La2MgN2Cl2 [I4/mmm] by ML-r2SCAN+rVV10 -> hole density-of-states effective mass 2.13 m0
Cs2La2Te3S [P3m1] by ML-r2SCAN meta-GGA -> frequency of the strongest IR mode 145 1/cm
Cd2Ni3O8 [P63mc] by ML-r2SCAN+U shifted to the HSE06 gap -> n(0) 2.78
Y2NiIrSi2 [P-4m2] by ML-r2SCAN meta-GGA -> mean-field ordering temperature 93 K
LiIn2Al3S8 [R3m] by ML-r2SCAN+SOC -> VB spin splitting 0.03 meV
BaMg2Ni2 [I4_1/amd] by ML-r2SCAN meta-GGA -> interband ε2 at 1.5 eV 22.0
SnMn2Te4 [C2/m] by ML-r2SCAN meta-GGA -> formation energy with SOC -0.37 eV atom⁻¹
La2NiPdO6 [P21/c] by ML-r2SCAN+U -> conduction-band density-of-states effective mass 3.7 m0
Sb2Te2O7 [C2/m] by ML-r2SCAN+SOC -> valence-band spin-splitting coefficient α 0.0000 eV Å
LiSrYH6 [P3] by ML-r2SCAN+SOC -> VB spin splitting 0.06 meV
Mn6NiCoN2 [P4/mmm] by ML-r2SCAN meta-GGA -> interband ε2 at 2 eV 18.1
MnNi5Al4 [P4/mmm] by ML-r2SCAN meta-GGA -> universal anisotropy factor AU 3.5